Estimates, from a fitted model

compound | ML-estimated bandgap [eV]
Tl2Co3S4 [C2/c] = 1.07
Li1.94Na0.06TiN2 = 2.15
HgSb2As2Os2 = 0.25
Ga2S2.77Te0.23 = 2.87
Ba2CoAg2(SO)2 = 1.70
Rb4Mg(SiSe3)2 = 2.89
K0.94Rb0.06AsSe2 = 1.82
Nd3PO7 = 5.45
Ca3Ga(PO4)3 = 6.64
TlIn5Te8 = 1.06
Cr1.39Sb0.61Te1.7Se1.3 = 0.34
Al0.99Cd0.01Sb0.99S0.01 = 1.63
K2Hg3S4 = 2.53
LiErS2 = 3.59
Rb2NbAgTe0.25Se3.75 = 1.97
RbNb3Pb2O10 = 3.24
BaSeF = 2.10
Rb2Pt2.4Ni0.6S4 = 1.53
K2RbYbP2O8 [P-3m1] = 3.92
Ge0.97Si0.03S2 = 3.48
ErCeSe3 = 1.11
Al2P2PbO10 = 3.95
ordered InSe0.75Te0.25 = 1.07
Sr0.97Eu0.03Bi12O19 = 3.07